Values estimated by a neural network for materials that may not exist:

compound & theory & remark & electron barrier [eV] \\
\hline
LaIr$_{5}$/diamond(110) & ML-r2SCAN with HSE06 band edges & this method failed a lab check & 4.09 \\
Cr$_{3}$Ge/O-terminated diamond(100) & ML-r2SCAN with HSE06 band edges & this method failed a lab check & 2.84 \\
Pt2Ge on 4H-SiC(0001) & ML-r2SCAN with HSE06 band edges & this method failed a lab check & 1.76 \\
ZrMo$_{2}$/CdTe(110) & ML-r2SCAN with HSE06 band edges & this method failed a lab check & -0.06 \\
LaZn$_{4}$/BeTe(001) & ML-r2SCAN with HSE06 band edges & this method failed a lab check & 1.43 \\
ErGa$_{3}$/Ge(100) & ML-r2SCAN with HSE06 band edges & this method failed a lab check; 4f levels left out & 0.30 \\
V/O-terminated diamond(100) & ML-r2SCAN with HSE06 band edges & this method failed a lab check & 2.86 \\
ScNi/InP(100) & ML-r2SCAN with HSE06 band edges & this method failed a lab check & 0.09 \\
Hf$_{2}$Au/F-terminated diamond(100) & ML-r2SCAN with HSE06 band edges & this method failed a lab check & 0.62 \\
HfRh/AlP(110) & ML-r2SCAN with HSE06 band edges & this method failed a lab check & 0.63 \\
TiIr3 on Si(001), with segregated Cl & ML-r2SCAN with HSE06 band edges & this method failed a lab check & 0.54 \\
Hf$_{5}$Ge$_{3}$/AlP(001) & ML-r2SCAN with HSE06 band edges & this method failed a lab check & 0.52 \\
InP$_{3}$/AlGaN$_{2}$(000-1) & ML-r2SCAN with HSE06 band edges & this method failed a lab check & 1.49 \\
V$_{3}$Si/α-Ga$_{2}$O$_{3}$(0001) & ML-r2SCAN with HSE06 band edges & this method failed a lab check & 0.25 \\
Mo$_{2}$B/β-Ga$_{2}$O$_{3}$(001) & ML-r2SCAN with HSE06 band edges & this method failed a lab check & 0.38 \\
VAu2 on ZnO(10-10) & ML-r2SCAN with HSE06 band edges & this method failed a lab check & -0.15 \\
YRh$_{5}$/β-Ga$_{2}$O$_{3}$(100) & ML-r2SCAN with HSE06 band edges & this method failed a lab check & 0.33 \\
VPd$_{3}$/Si(100) & ML-r2SCAN with HSE06 band edges & this method failed a lab check & 0.62 \\
Cr/Si(100), with Ba segregation & ML-r2SCAN with HSE06 band edges & this method failed a lab check & 0.31 \\
Zr$_{5}$Ge$_{3}$/Si(110), with S segregation & ML-r2SCAN with HSE06 band edges & this method failed a lab check & 0.34 \\
Ti3Rh5 on O-terminated diamond(111) & ML-r2SCAN with HSE06 band edges & this method failed a lab check & 3.63 \\
Ta$_{2}$Co/Ge(111) & ML-r2SCAN with HSE06 band edges & this method failed a lab check & 0.59 \\
PtCoO2 on AlGaAs2(110) & ML-r2SCAN with HSE06 band edges & this method failed a lab check & 0.98 \\
AuCu$_{3}$/c-BN(001) & ML-r2SCAN with HSE06 band edges & this method failed a lab check & 3.48 \\
Ca$_{5}$Sb$_{3}$/Si(110), with O segregation & ML-r2SCAN with HSE06 band edges & this method failed a lab check & 0.59 \\
BeCo on Ge(111) & ML-r2SCAN with HSE06 band edges & this method failed a lab check & 0.60 \\
PtSn$_{2}$/AlGaAs$_{2}$(001) & ML-r2SCAN with HSE06 band edges & this method failed a lab check & 1.04 \\
Mn$_{2}$Ga$_{5}$/c-BN(110) & ML-r2SCAN with HSE06 band edges & this method failed a lab check & 2.61 \\
Mo$_{3}$Ge/diamond(100) & ML-r2SCAN with HSE06 band edges & this method failed a lab check & 4.15 \\
VB$_{2}$/Si(111) & ML-r2SCAN with HSE06 band edges & this method failed a lab check & 0.56 \\
Y$_{3}$Au$_{2}$/AlGaSb$_{2}$(001) & ML-r2SCAN with HSE06 band edges & this method failed a lab check & 0.21 \\
AgZn/ZnS(110) & ML-r2SCAN with HSE06 band edges & this method failed a lab check & 1.57 \\